Crystal & Symmetry & Theory & Estimated band gap [eV] \\
\hline
copper aluminum fluoride (CuAlF$_6$) & R$\bar{3}$, rhombohedral & ML-GW (G0W0@r2SCAN) & 4.81 \\
Y3ZrSb5Te12S2 & R3m & ML-HSE06 & 0.91 \\
ordered Zn$_{0.2}$Cd$_{0.6}$Hg$_{0.2}$S & I$\bar{4}$m2, tetragonal & ML-HSE06 & 1.81 \\
strontium silver bismuth arsenide (Sr$_2$Ag$_2$BiAs) & P4mm, tetragonal & ML-HSE06 & 0.00 \\
Si14H16CuN8O10 & P-1 & ML-HSE06 & 3.39 \\
potassium calcium thorium oxide (K$_2$CaThO$_4$) & P2/m, monoclinic & ML-HSE06 & 5.04 \\
lithium vanadium oxide (LiVO$_2$) & P31m, trigonal & ML-HSE06 & 2.49 \\
La$_7$SbO$_{12}$ & R$\bar{3}$, rhombohedral & ML-DD-r2SCANH with spin-orbit coupling & 4.02 \\
Ag6TeO12 & R-3 & ML-HSE06 & 0.00 \\
Ba$_2$GeS$_4$ & P2$_1$, monoclinic & ML-HSE06 & 3.57 \\
C$_{14}$H$_{20}$CoN$_{10}$O$_8$ & P$\bar{1}$, triclinic & ML-HSE06 & 3.78 \\
K$_2$Ta$_3$O$_6$(O$_2$) & C2/m, monoclinic & ML-HSEsol & 0.42 \\